Approximate values from a learned model for real and hypothetical materials

According to ML-r2SCAN, the (211) O2RaZn surface [I4/mcm] has an ionization potential (IP) of 3.8 eV.
At the ML-r2SCAN level, the (10-10) SSr surface [P6_3/mmc] shows an ionization potential (IP) of 4.4 eV.
According to ML-r2SCAN+rVV10, the (001) KNaNdO5Ta surface [P4/nmm] (remark: 4f levels left out) has an ionization potential (IP) of 4.4 eV.
According to ML-r2SCAN, the (001) Ag2AlScSe8Zr2 surface [P222_1] has an ionization potential (IP) of 5.9 eV.
At the ML-r2SCAN+rVV10 level, the (010) surface of CaH4As2O8 [P-1] shows an ionization potential (IP) of 7.8 eV.
At the ML-r2SCAN level, the (010) AgAlCdTe3 surface [Cc] shows an ionization potential (IP) of 5.4 eV.
At the ML-r2SCAN level, the (0001) BiIRa2 surface [R-3m] shows an ionization potential (IP) of 3.9 eV.
At the ML-r2SCAN+rVV10 level, the (11-26) As7K6LiS14Sc14 surface [R-3] shows an ionization potential (IP) of 4.2 eV.
At the ML-r2SCAN+rVV10 level, the (10-12) surface of Na2ReBr6 [P-31m] shows an ionization potential (IP) of 6.4 eV.
According to ML-r2SCAN, the (0001) CaMg2N2 surface [P-3m1] has an ionization potential (IP) of 3.2 eV.
At the ML-r2SCAN level, the (0001) surface of FeIn2S4 [P-3m1] shows an ionization potential (IP) of 4.4 eV.
At the ML-r2SCAN+rVV10 level, the (110) BaBrS surface [P2_1/c] shows an ionization potential (IP) of 4.9 eV.
According to ML-r2SCAN+U, the (11-20) O7TiV4 surface [P6_3] has an ionization potential (IP) of 4.4 eV.
At the ML-r2SCAN level, the (100) HfSe3Sn surface [P2_1/m] shows an ionization potential (IP) of 5.0 eV.
At the ML-r2SCAN+rVV10 level, the (110) Cl2F5LaPb2 surface [Cmcm] shows an ionization potential (IP) of 7.3 eV.
At the ML-r2SCAN level, the (10-10) surface of Zn2Ti3O8 [P63mc] shows an ionization potential (IP) of 7.2 eV.
According to ML-r2SCAN+rVV10, the (001) Ca3Fr4I10 surface [I4/mmm] has an ionization potential (IP) of 5.8 eV.
At the ML-r2SCAN+rVV10 level, the (010) AlLa2O6Pr surface [Pc] (remark: 4f levels left out) shows an ionization potential (IP) of 5.7 eV.
At the ML-r2SCAN level, the (010) Ba2Nb2O7 surface [Cmc2_1] shows an ionization potential (IP) of 7.0 eV.
According to ML-r2SCAN, the (211) surface of Zn2SiO4 [Fd-3m] has an ionization potential (IP) of 6.6 eV.
At the ML-r2SCAN level, the (001) KLa2NaO8Tl2 surface [P2_1/m] shows an ionization potential (IP) of 4.4 eV.
At the ML-r2SCAN level, the (11-1) Br9In2Ta3 surface [C2/m] shows an ionization potential (IP) of 4.8 eV.
According to ML-r2SCAN, the (10-12) K2NaP3Zn3 surface [P6_3/mmc] has an ionization potential (IP) of 3.4 eV.
According to ML-r2SCAN+U+rVV10, the (100) CuF8FrHgRb2 surface [Cmce] has an ionization potential (IP) of 6.7 eV.
At the ML-r2SCAN level, the (130) CuKSe4Tb2 surface [Cmcm] (remark: 4f levels left out) shows an ionization potential (IP) of 4.5 eV.
At the ML-r2SCAN+rVV10 level, the (110) AgNbO3 surface [C2/m] shows an ionization potential (IP) of 6.7 eV.
At the ML-r2SCAN level, the (100) O4RuTi surface [I4_1md] shows an ionization potential (IP) of 6.1 eV.
At the ML-r2SCAN level, the (1-22) Bi2SiTe5 surface [P-1] shows an ionization potential (IP) of 5.1 eV.
According to ML-r2SCAN+rVV10, the (310) As4O6 surface [I-43m] has an ionization potential (IP) of 6.3 eV.
According to ML-r2SCAN, the (111) O10RaW3 surface [P2_1/c] has an ionization potential (IP) of 7.5 eV.
At the ML-r2SCAN level, the (010) surface of GeClF [Pna21] shows an ionization potential (IP) of 7.2 eV.
According to ML-r2SCAN, the (0001) surface of InBa2NbO6 [R-3m] has an ionization potential (IP) of 4.4 eV.